Estimates for ideal, clean interfaces

1. Fm-3m YSe(100) on Fm-3m ThN(100): estimated r2SCAN+rVV10 work of separation 1.01 J/m^2
2. Cmcm YGe3(001) on P63/mmc Zr3Al3C5(0001): estimated r2SCAN+rVV10 work of separation 2.15 J/m^2
3. silicon carbide (110) [F$\bar{4}$3m] with a PdCoO$_{2}$(0001) overlayer: estimated r2SCAN+rVV10 (remark: this method failed a lab check: work of separation) work of separation 4.74 J/m^2
4. P63/mmc Ti2AlC(0001) on P21/c La2Si2O7(001): estimated r2SCAN+rVV10 (remark: this method failed a lab check: work of separation) work of separation 1.91 J/m^2
5. strontium titanate (110) with an AlTi$_{4}$N$_{3}$(0001) overlayer: estimated r2SCAN+rVV10 (remark: this method failed a lab check: work of separation) work of separation 2.79 J/m^2
6. aluminum phosphide (100) with a strontium titanate (100) overlayer: estimated r2SCAN+rVV10 work of separation 1.87 J/m^2
7. trimolybdenum silicide (110) with a hafnium monosilicide (001) overlayer: estimated r2SCAN+rVV10 work of separation 4.08 J/m^2
8. AuSn(10$\bar{1}$1) with a Cu$_{15}$Si$_{4}$(100) overlayer: estimated r2SCAN+rVV10 work of separation 2.04 J/m^2
9. Ba$_{2}$ZnSb$_{2}$(010) with a Ge$_{4}$As$_{2}$Te$_{7}$(0001) overlayer: estimated r2SCAN+rVV10 work of separation 0.52 J/m^2
10. NbN(100) [Fm-3m]/RbLaS2(10-14) [R-3m] interface: estimated r2SCAN+rVV10 (remark: this method failed a lab check: work of separation) work of separation 0.83 J/m^2
11. Pna21 MgGeN2(100) on I4/mmm Sr2TiO4(001): estimated r2SCAN+rVV10 work of separation 1.32 J/m^2
12. barium zincate (01$\bar{1}$2) with a zinc tin phosphide (101) overlayer: estimated r2SCAN+rVV10 work of separation 1.36 J/m^2